Crystal & Symmetry & Theory & Bulk elastic modulus [GPa] \\
\hline
Nb$_3$W$_2$SiB$_2$ & Fmm2, No. 42 & ML-r2SCAN & 268 \\